compound  symmetry  case  method  remark  result
hafnium titanium nitride Hf2TiN4  No. 194  -  ML-r2SCAN  -  zero point energy 69.8 meV/atom
barium strontium beryllium arsenide BaSr2Be6As6  No. 162  (0001) face, from the bulk band edges  ML-HSE06  -  electron affinity 1.48 eV
lanthanum palladium platinum arsenide LaPdPtAs2  No. 146  -  ML-r2SCAN  -  universal anisotropy index 0.145
C5H4CoNO3P  No. 14  -  ML-r2SCAN shifted to the HSE06 gap  -  onset of direct absorption at 10 per μm 4.48 eV
ilmenite-type CaSnO3 (0001) with an orthorhombic Si2CN4 (100) overlayer  -  -  ML-r2SCAN+rVV10 with HSE06 band edges  -  conduction offset (film less substrate) 1.80 eV
Fe (110)/NiGe (011)  -  -  ML-r2SCAN+rVV10  this method failed a lab check  contact angle 83 degrees
BaIn(SbF4)F2  P1  -  ML-HSE06  -  estimated band gap with spin-orbit coupling 4.23 eV
C11H11ClN2O2  No. 2  -  ML-r2SCAN+rVV10 shifted to the HSE06 gap  -  onset of direct absorption at 1 per μm 3.35 eV
lanthanum cobalt silicide LaCo10Si2  No. 71  -  ML-r2SCAN  -  volume 12.6 Å³/atom
RhPd9Cu2  P4/mmm  -  ML-PBEsol  -  volume 14.0 Å³/atom
AsInP  No. 8  -  ML-r2SCAN+rVV10 and r2SCAN  -  largest longitudinal e 0.30 C/m²
V6InGa intermetallic  No. 200  -  ML-r2SCAN  -  interband ε2 (5 eV) 8.24
cubic AlAs (110)/α-CaF2 (111) interface  -  -  ML-r2SCAN+rVV10  -  shortest distance across 1.79 Å
Y3RhNi2Al3  P-62m  -  ML-r2SCAN  -  interband ε2 (1 eV) 30.4
C4H6HgN8  I41/a  -  ML-r2SCAN + SOC  -  conduction spin splitting 0.0 meV
PdSe  R-3m  -  ML-r2SCAN+rVV10  -  interband ε2 (5 eV) 4.12